Estimates, from a fitted model

For each compound: ML-estimated energy gap [electron-volts]; ML-estimated Debye temperature θ_D [kelvin]
RbAl5Cd4Se12 = 2.64 203
LiHo0.9Lu0.1Se2 = 2.75 244
Al₂TeO₈ = 4.33 600
Sr₃YNb₃O₁₂ = 4.20 453
Sc₂Sn₁.₉₅Hg₀.₀₅O₇ (Fd3̄m) = 4.61 592
Si₀.₆Ge₀.₄C = 2.70 909
W₀.₀₈Ru₀.₉₂Se₂ = 0.89 374
Ho₃Be₂GeH₃O₁₀ = 5.68 495
Rb₁.₆K₀.₄HgO₂ = 3.06 167
Ca₂Hf₇Se₁₆ = 1.19 211
K₀.₆Rb₁.₄Cr₃NaSe₆ = 1.27 252
Cu₂GePbS₄ = 1.80 258
KGe₂N₃ = 3.29 555
NdAsP₂O₈ = 5.59 397
Cs₀.₂₈Na₀.₇₂BiSe₂ = 0.65 187
Bi₃Se₂NS₀.₁₁O₁₀.₈₉ = 3.59 226
SCoPbO = 1.20 210
TlInP1.98As0.02Se6 = 1.92 152
Mg3Al2Si6O18 (P6/mcc) = 8.81 751
RbNb₃(WO₆)₂ = 1.94 395
Ca₂Hg₂ZnSe₅ (I4̄m2) = 1.54 185
Er3TlS6 = 1.98 232
CaMnGe₁.₉₅Si₀.₀₅O₆ = 3.49 451
SnMo2O6 = 0.79 531
Lu₀.₇Sc₀.₃Bi₂ClO₄ = 2.48 281
Ga₀.₉₂In₀.₀₈Se = 1.99 209
CsAl2AgSe4 = 2.62 170
Nd10O19 (P42/n) = 4.28 391
SrLa₂Se₂Cl₄ = 3.18 240
NdCd3As3 = 0.45 229
CaSr₂P₂ = 2.02 283
TaO₂Br = 3.03 254